# Properties predicted by machine learning for materials that may not exist (not calculations)

With ML-r2SCAN and PBEsol+U, we obtain for Ag₂ZnSnS₄ [Pmn2₁, No. 31] an ε_inf of 7.44.

With ML-r²SCAN, we obtain for NO(OH) [Pnma, No. 62] a r2SCAN electronic dielectric constant of 2.45.